Properties predicted by machine learning for possibly hypothetical materials

Cs4Ge7Sb2AsF48 (I4mm) was studied in ML-DFT-r2SCAN (remark: without LO-TO splitting), where its highest zone-center phonon equals 776 cm⁻¹.

Ba2Cu2ThTe5 (#12) was studied in ML-r2SCAN+rVV10 (remark: without LO-TO splitting), where its highest zone-center phonon equals 168 cm⁻¹.

Within ML-r2SCAN+rVV10, Cs4AlIn2GaTe4Se4 (P-1) (remark: without LO-TO splitting) is found to have a highest zone-center phonon of 347 cm⁻¹.

Within ML-r2SCAN+U, MgCrF4 (#15) (remark: without LO-TO splitting) is found to have a highest zone-center phonon of 564 cm⁻¹.

Rb2NpPaSi3O12 (#1) was studied in ML-DFT-HSE06 (remark: without LO-TO splitting), where its highest zone-center phonon equals 1095 cm⁻¹.

K2MgZn2Se4 (#12) was studied in ML-r2SCAN+rVV10 (remark: without LO-TO splitting), where its highest zone-center phonon equals 282 cm⁻¹.

Within ML-r2SCAN+rVV10, Ta3V9Bi2O33 (I4/mmm) (remark: without LO-TO splitting) is found to have a highest zone-center phonon of 1065 cm⁻¹.

Within ML-r2SCANh, AlSiAsO6 (#102) (remark: without LO-TO splitting) is found to have a highest zone-center phonon of 913 cm⁻¹.

La3P (#62) was studied in ML-DFT-r2SCAN (remark: without LO-TO splitting), where its highest zone-center phonon equals 201 cm⁻¹.

Within ML-DFT-r2SCAN, PaV3O6 (R3) (remark: without LO-TO splitting) is found to have a highest zone-center phonon of 591 cm⁻¹.

KGd2NaS4 (#63) was studied in ML-DFT-r2SCAN (remark: without LO-TO splitting), where its highest zone-center phonon equals 319 cm⁻¹.

Within ML-r2SCAN+rVV10, AgAlSnSe4 (#82) (remark: without LO-TO splitting) is found to have a highest zone-center phonon of 361 cm⁻¹.